Surrogate-model predictions

At the ML-r²SCAN+rVV10 level, Pna21 BiInO3(100) on Fm-3m K2Te(110) shows a work of separation (WoS) of 0.85 J/m2. According to ML-r²SCAN+rVV10, P-62m TaN (11-20) on a Pnma YAlO3 (001) substrate (remark: this method failed a lab check: work of separation) has a work of separation (WoS) of 1.67 J/m2. At the ML-r²SCAN+rVV10 level, P-4m2 AlInAs2 (100) [zincblende (110)] on a P3_221 SiO2 (10-11) substrate shows a work of separation (WoS) of 1.52 J/m2. At the ML-r²SCAN+rVV10 level, P-3m1 PtTe2 (0001) on a P6_3/mmc La (0001) substrate shows a work of separation (WoS) of 2.04 J/m2. At the ML-r²SCAN+rVV10 level, Fm-3m Pt(110) on I4/mmm La2O2Te(103) (remark: this method failed a lab check: work of separation) shows a work of separation (WoS) of 2.07 J/m2. According to ML-r²SCAN+rVV10, I4/mcm Ta2Ni(211) on I4/mmm MoSi2(001) has a work of separation (WoS) of 4.42 J/m2. According to ML-r²SCAN+rVV10, P6/mmm AlB2 (10-12) on a Fm-3m MgO (100) substrate (remark: this method failed a lab check: work of separation) has a work of separation (WoS) of 1.2 J/m2. At the ML-r²SCAN+rVV10 level, Ru (0001) on top of ZnGa2O4 (001) (spinel structure) (remark: this method failed a lab check: a work of adhesion's change between two substrates) shows an interfacial cleavage energy of 1.59 J/m2.